Output of a DFT surrogate for materials that may not exist.

[ML-r²SCAN] gadolinium ruthenium boride GdRu3B2 [P6/mmm]: E_f = -0.47 eV per atom
[ML-r²SCAN+rVV10] FeSnTe2 [R3m]: E_f = -0.05 eV per atom